Machine-learning estimates, not calculations

ML-estimated hybrid DFT (HSE06) predicts that the (Be<sub>B</sub> + Sc<sub>B</sub>) complex in h-boron nitride has a pairing energy ((Be<sub>B</sub>–Sc<sub>B</sub>)[1-] formed from Be<sub>B</sub>[1-] + Sc<sub>B</sub>[0], isolated defects minus complex) of 0.09 eV.

ML-predicted hybrid DFT (HSE06) gives the (Al<sub>Zr</sub> + I<sub>O</sub>) complex in monoclinic zirconia (space group P2<sub>1</sub>/c) (remark: shallow levels aren't counted) a (4+/2+) thermodynamic transition level above the valence band edge of 0.66 eV.

ML-predicted hybrid DFT (HSE06) gives Be on Ga's site next to interstitial Cl in zinc-blende GaAs (space group F-43m) a pairing energy (neutral defects, isolated defects minus complex) of 1.54 eV.

ML-estimated hybrid DFT (HSE06) predicts that the (Cu<sub>Ga</sub> + Zn<sub>Ga</sub>) complex in wurtzite gallium nitride (space group P6<sub>3</sub>mc) has a pairing energy ((Cu<sub>Ga</sub>–Zn<sub>Ga</sub>)[1+] formed from Cu<sub>Ga</sub>[0] + Zn<sub>Ga</sub>[0] + h⁺, isolated defects minus complex) of 0.45 eV.

ML-hybrid DFT (HSE06) gives the (Mg<sub>Ga</sub> + Mn<sub>i</sub>) complex in β-gallium oxide a pairing energy ((Mg<sub>Ga</sub>–Mn<sub>i</sub>)[2+] formed from Mg<sub>Ga</sub>[1-] + Mn<sub>i</sub>[3+], isolated defects minus complex) of 1.69 eV.

estimated hybrid DFT (HSE06) gives the (Ca<sub>Zr</sub> + Sc<sub>Hf</sub>) complex in HfZrO<sub>4</sub> (HZO) (space group Pc) (an ordered alloy) a pairing energy (neutral defects, isolated defects minus complex) of 0.76 eV.

ML-estimated hybrid DFT (HSE06) predicts that the (Se<sub>O</sub> + V<sub>Ti</sub>) complex in anatase titanium dioxide (space group I4<sub>1</sub>/amd) has a pairing energy ((Se<sub>O</sub>–V<sub>Ti</sub>)[1+] formed from Se<sub>O</sub>[2+] + V<sub>Ti</sub>[1-], isolated defects minus complex) of 3.69 eV.

estimated hybrid DFT (HSE06) predicts that the (C<sub>O</sub> + Ga<sub>Si</sub>) complex in Si<sub>2</sub>N<sub>2</sub>O (disilicon dinitride oxide) (space group Cmc2<sub>1</sub>) has a pairing energy ((C<sub>O</sub>–Ga<sub>Si</sub>)[0] formed from C<sub>O</sub>[1+] + Ga<sub>Si</sub>[1-], isolated defects minus complex) of 1.49 eV.

ML-hybrid DFT (HSE06) gives Cd on Ga's site next to a vacancy of In in CuAu-I ordered InGaAs2 (space group P-4m2) (an ordered alloy) a pairing energy (neutral defects, isolated defects minus complex) of 1.06 eV.

ML-predicted DFT (r2SCAN) predicts that ruthenium hopping between interstitial positions in Cu<sub>2</sub>O (cuprous oxide) (space group Pn-3m) (cuprite, charge state +1) has a migration barrier of 0.75 eV.

ML-predicted hybrid DFT (HSE06) gives Ag on In's site next to Cd on In's site in zinc-blende InP (space group F-43m) (remark: shallow levels aren't counted) an acceptor ionization energy (0/1-) of 0.15 eV.

estimated hybrid DFT (HSE06) gives Ge on Al's site next to Ni on Al's site in α-Al2O3 (space group R-3c) (remark: shallow levels aren't counted) a (0/2-) thermodynamic transition level above the valence band edge of 5.94 eV.